## SrHfO3/AgNbO3 heterostructure on SrTiO3(001)
an ML model of a dielectric-dependent hybrid+SOC results
remark: this method failed a lab check
barrier height for electrons going from SrHfO3 to AgNbO3: -2.96 eV

## β-Al0.5In0.5GaO3/β-Al0.5Ga1.5O3 on β-Ga2O3(001)
an ML model of a dielectric-dependent hybrid+SOC results
remark: this method failed a lab check
barrier height for electrons going from β-Al0.5In0.5GaO3 to β-Al0.5Ga1.5O3: 0.41 eV

## K0.5Na0.5TaO3/LaAl0.25Sc0.75O3 on SrTi0.25Ge0.75O3(001)
an ML model of a dielectric-dependent hybrid+SOC results
remark: this method failed a lab check
barrier height for electrons going from K0.5Na0.5TaO3 to LaAl0.25Sc0.75O3: 2.61 eV

## β-Ga2O3/β-Al0.25Ga1.75O3 heterostructure on β-In0.25Ga1.75O3(010)
an ML model of a dielectric-dependent hybrid+SOC results
remark: this method failed a lab check
barrier height for electrons going from β-Ga2O3 to β-Al0.25Ga1.75O3: 0.22 eV

## La0.5Bi0.5LuO3/BaZrO3 heterostructure on LaInO3(001)
an ML model of a dielectric-dependent hybrid+SOC results
remark: this method failed a lab check
barrier height for electrons going from La0.5Bi0.5LuO3 to BaZrO3: 0.10 eV

## β-AlGaO3/β-Ga2O3 heterostructure on β-Al0.5Ga1.5O3(001)
an ML model of a dielectric-dependent hybrid+SOC results
remark: this method failed a lab check
barrier height for electrons going from β-AlGaO3 to β-Ga2O3: -0.95 eV

## SrSn0.75Ti0.25O3/Y0.5Bi0.5ScO3 heterostructure on CaHfO3(001)
an ML model of a dielectric-dependent hybrid+SOC results
remark: this method failed a lab check
barrier height for electrons going from SrSn0.75Ti0.25O3 to Y0.5Bi0.5ScO3: 0.33 eV

## β-Al1.5In0.5O3/β-Al0.25In0.25Ga1.5O3 heterostructure on β-Al1.5In0.25Ga0.25O3(−201)
an ML model of a dielectric-dependent hybrid+SOC results
remark: this method failed a lab check
barrier height for electrons going from β-Al1.5In0.5O3 to β-Al0.25In0.25Ga1.5O3: -0.86 eV